Surrogate-model predictions

We ran ML-estimated r2SCAN+rVV10 on the Sn (110)/Sr2Ru3O10 (100) interface and found that its interfacial work of separation is 1.68 J/m2.
We ran ML-estimated r2SCAN+rVV10 on the LaSe (100)/RuO2 (100) interface and found that its interfacial work of separation is 3.24 J/m2.
We ran ML-estimated r2SCAN+rVV10 on the LaPd3 (100)/Zr3Al3C5 (0001) interface and found that its interfacial work of separation is 3.71 J/m2.
When Pm-3m TbMg(110) on Fm-3m Mg2Si(111) is calculated with ML-estimated r2SCAN+rVV10 (remark: this method failed a lab check: work of separation), the interfacial work of separation is 1.22 J/m2.
When Cmce CoGe2(111) on C2/m Zn2V2O7(110) is calculated with ML-estimated r2SCAN+rVV10 (remark: this method failed a lab check: work of separation), the interfacial work of separation is 0.79 J/m2.
We ran ML-estimated r2SCAN+rVV10 on the Ta4AlC3 (0001)/TaB2 (10-11) interface and found that its interfacial work of separation is 4.49 J/m2.
We ran ML-estimated r2SCAN+rVV10 on the hexagonal Co (10-10)/HgIn (10-14) interface and found that its interfacial work of separation is 2.3 J/m2.
When the Ag2F (10-10)/Mo2N (100) interface is calculated with ML-estimated r2SCAN+rVV10, the interfacial work of separation is 2.12 J/m2.
We ran ML-estimated r2SCAN+rVV10 on the Fe3Al2Si4 (021)/cubic La (100) interface and found that its interfacial work of separation is 3.03 J/m2.
We ran ML-estimated r2SCAN+rVV10 on the Nb (100)/Ag2BaGeS4 (001) interface (remark: this method failed a lab check: work of separation) and found that its interfacial work of separation is 2.95 J/m2.
When the Sn (110)/KO (111) interface is calculated with ML-estimated r2SCAN+rVV10 (remark: this method failed a lab check: work of separation), the interfacial work of separation is 0.41 J/m2.
When the Ni2Ge (001)/Cu2SnTe3 (010) interface is calculated with ML-estimated r2SCAN+rVV10, the interfacial work of separation is 1.76 J/m2.
When the SiC (11−20) (4H type)/La (111) interface is calculated with ML-estimated r2SCAN+rVV10 (remark: this method failed its lab check), the interfacial work of separation is 2.93 J/m2.
When the bismite-type Bi2O3 (010)/Na (110) interface is calculated with ML-estimated r2SCAN+rVV10 (remark: this method failed a lab check: a work of adhesion's change between two substrates), the interfacial work of separation is 0.61 J/m2.
We ran ML-estimated r2SCAN+rVV10 on the Ti8Se3 (001)/PrMg (110) interface and found that its interfacial work of separation is 2.13 J/m2.
We ran ML-estimated r2SCAN+rVV10 on the MgSe2 (110)/SiC2N4 (110) interface and found that its interfacial work of separation is 0.67 J/m2.